Neural-network predictions for real and hypothetical materials.

* O5SbW (space group C2/c): ML-r2SCAN+U hole mass 4.7 m_e
* Hg4ZnTeSe4 (space group I-4m2), (116) surface: an ML model of the study of adsorption in HSE06 (starting from r2SCAN's structures) adsorption energy of H by HSE06 0.67 eV
* AlSnO2(BO3) (space group Cmc21): ML-r2SCAN electronic permittivity 3.10
* InS6Sc3 (space group R3), Zr(Sc) defect, at the defect's most favorable μ limit: ML-r2SCAN with HSE06 band edges (remark: further charges may be stable) formation energy with Fermi level in mid gap -0.32 eV
* Ta (space group Im-3m), dilute Cu solute: ML-r2SCAN heat of solution from its element 0.69 eV
* I4/mmm Ba2ZnN2(001) on Pnma Sb2S3(100): ML-r2SCAN+rVV10 with HSE06 band edges valence offset (film less substrate) 1.24 eV
* Be2CuO3 (space group Immm), Be migration by the vacancy mechanism, charge: 2, path: the easiest: ML-r2SCAN on a learned potential's paths migration barrier 1.15 eV
* NaRuSi (space group P4/nmm): ML-r2SCAN plasma frequency 3.45 eV
* bcc elemental chromium, dilute S solute: ML-r2SCAN heat of solution from its element 1.29 eV
* YS–Si(110) interface, with Mo segregation: ML-r2SCAN with HSE06 band edges (remark: this method failed a lab check) electron barrier 0.69 eV
* amorphous TiOxNy (N/(N+O) = 0.32): ML-r2SCAN (remark: a learned potential made the glass) static dielectric constant 36.1
* amorphous In0.65Ca0.2Si0.15O1.475: ML-r2SCAN (remark: a learned potential made the glass) static dielectric constant 13.6